amorphous Si54Al34Ti12 oxide by an ML model of a learned potential → density 2.45 g/cm³
amorphous magnesium aluminum silicon oxide (Mg0.58Al0.3Si0.12O1.27) by an ML model of a learned potential → density 2.85 g/cm³
amorphous S-As-Si-Ga (30 at.% As, 19 at.% Si and 17 at.% Ga, balance S) by an ML model of a learned potential → density 3.32 g/cm³
amorphous As82Al18 oxide by an ML model of a learned potential → density 3.35 g/cm³
amorphous La49Al42As9 oxide by an ML model of a learned potential → density 4.85 g/cm³
amorphous SiTiON (27.5 at.% Si, 7.3 at.% Ti, 56 at.% O and 9.1 at.% N) by an ML model of a learned potential → density 2.55 g/cm³
amorphous silicon scandium strontium oxide (Si0.55Sc0.37Sr0.08O1.735) by an ML model of a learned potential → density 2.96 g/cm³
amorphous Te-As-Ga (34 at.% As and 9 at.% Ga, balance Te) by an ML model of a learned potential → density 5.33 g/cm³